Estimated by a model fitted to DFT

We ran ML-predicted r2SCAN on diffusing Re interstitials [+2] in HfO2 (polar orthorhombic) and found that its migration barrier is 2.93 eV.

When As on the O site paired with a O vacancy with charge +3 in Sc2O3 (space group Ia-3) (bixbyite) is calculated with estimated r2SCAN, the energy barrier for diffusion (excluding formation) is 2.15 eV.

We ran ML-estimated r2SCAN on Ag on the N site paired with a N vacancy in TaN (space group P-6m2) (WC-type) and found that its energy barrier for diffusion (excluding formation) is 4.99 eV.

When W migration by the interstitial mechanism in Cu2O (space group Pn-3m) (cuprite, charge +6) is calculated with ML-estimated r2SCAN, the migration barrier is 1.56 eV.

When mobile interstitial Mo with charge 0 in zinc-blende BAs is calculated with surrogate r2SCAN, the migration barrier is 2.49 eV.

We ran ML-HSE06 on Mo interstitial in the +1 charge state in bulk 2H-WSe2 and found that its long-range migration barrier is 1.37 eV.

We ran ML-r2SCAN on interstitial vanadium diffusion in 3C-silicon carbide (space group F-43m) (charge state +2) and found that its migration barrier is 3.08 eV.

We ran ML-predicted r2SCAN on Te_C–V_C pair, q = -2 in C (diamond-cubic) and found that its migration barrier is 10.23 eV.